Estimates, from a fitted model

# ML-estimated elastic stiffness constant C44 [GPa]; ML-estimated thermal conductivity κ [W/(m K)]; ML-estimated Debye temperature θ_D [K]; ML-estimated ΔH_f [eV/atom]; ML-estimated bulk modulus [GPa]
RbKI₂ | 3.19, 1.54, 115, -1.70, 11.4
Ho₂Ce₄Ba₆O₁₇ | 50.0, 2.20, 358, -3.55, 106
Tl₃Te₃As | 7.9, 0.374, 98.0, -0.22, 18.0
Ni₂TiCl₂N | 13.2, 4.76, 275, -1.03, 41.4
Al₀.₇₃Sc₀.₂₇N | 106, 10.9, 785, -1.71, 170
ZnZr₀.₁₈Si₀.₈₂O₃ | 54, 2.78, 548, -2.71, 140
EuIn5Ni | 29.0, 34.4, 206, -0.39, 61
K₀.₈Na₀.₂ | 2.05, 61, 98.9, 0.00, 3.85
hexagonal Ho₀.₂Er₀.₈ (P6₃/mmc, #194) | 27.7, 9.1, 186, -0.10, 43.0
YPd | 33.5, 47.6, 244, -0.86, 92
Al₀.₀₆Ni₀.₉₄ | 121, 81, 464, -0.10, 188
F₂ | 1.66, 2.33, 157, -0.22, 4.01
VCe | 18.2, 11.3, 176, 0.03, 54
K12Ga6Co7O22 | 24.9, 2.63, 344, -1.83, 66
SrZn0.7Ta0.3O3 | 58, 1.89, 380, -2.63, 132
tetragonal Ho₁.₉₅Fe₀.₀₅CuO₄ (I4/mmm, #139) | 33.4, 5.3, 378, -3.02, 151